InAs/Hg0.5625Zn0.4375S interface on GaAs(001) by ML-HSE06+SOC (remark: this method failed a lab check) -> conduction-band offset (second layer minus the first layer) -0.15 eV
ordered Ga0.75Al0.25As (space group P-43m), Ge at the Ga position, at the defect's most favorable μ limit by ML-r2SCAN with HSE06 band edges (remark: further charges may be stable) -> formation energy with the Fermi level at midgap 0.37 eV
GaNiSr (space group Pm) by ML-r2SCAN -> intrinsic resistivity at 300 K 40.5 μΩ·cm
Pd4Ca3Sb4 (space group I-43m) by ML-r2SCAN -> estimated energy band gap 0.00 eV
PbMo2Ag3Fe3O12 (space group P2_12_12_1), evaluated at temperature T = 300 K by ML-r2SCAN+U -> kL (no isotope scattering) 1.05 W m⁻¹ K⁻¹
Bi3Ba4RbK3Sb (space group P2_12_12_1) by ML-r2SCAN, quasi-harmonic to first order -> average linear CTE at 300 K (r2SCAN) 23.2 10⁻⁶/K
GaLa3O6 (space group R-3), Mg at the La position by ML-r2SCAN with HSE06 band edges (remark: further charges may be stable) -> (0/−1) thermodynamic transition level above the valence band edge 1.16 eV
Ni6MnO8 (space group Fm-3m) by ML-r2SCAN+U and HSE06 -> total (electronic + ionic) dielectric constant 10.3
Bi2MgSe4 (space group R-3m), Br on Se's site by ML-r2SCAN+rVV10 with HSE06 band edges (remark: further charges may be stable) -> (0/−1) thermodynamic transition level above the valence band edge 1.39 eV
Al0.125Ga0.875As0.5625Sb0.4375/In0.5Ga0.5P interface on GaAs(001) by ML-HSE06+SOC (remark: this method failed a lab check) -> valence-band offset (first layer minus the second layer) 1.01 eV
Co15Zn8YS32 (space group R-3m) by ML-HSE06 -> electronic contribution to the dielectric constant 9.6
NiAl(110) bonded to LaOBr(001) by ML-r2SCAN+rVV10 (remark: this method failed a lab check) -> work of interfacial separation per unit area 0.23 J m-2
ErRbS2(10-14) surface (space group R-3m), from the bulk band edges by ML-r2SCAN+rVV10 (remark: 4f levels left out) -> ionization energy 4.83 eV
Nb2Sr4O9 (space group P6_3/m), F at the O position by ML-r2SCAN with HSE06 band edges (remark: further charges may be stable) -> (+1/0) thermodynamic transition level above the valence band edge 4.17 eV
amorphous Ge–Si–Se (6 at.% Ge, 31 at.% Si and 63 at.% Se) by ML-r2SCAN with HSE06's shift (remark: a learned potential made the glass; this method failed a lab check) -> estimated Tauc-plot optical bandgap 2.27 eV
Cr2BaS4 (space group Pmmn), Cl at the S position by ML-HSE06 (remark: further charges may be stable) -> (+1/0) thermodynamic transition level above the valence band edge 1.81 eV